Q: What does an ML model of a dielectric-dependent hybrid + spin-orbit coupling give for PbHfO3/NaTa0.5Sb0.5O3, strained to SrSnO3 (001) (remark: this method failed a lab check)?
A: The conduction band discontinuity ΔEc (positive if higher in NaTa0.5Sb0.5O3) is 0.05 eV.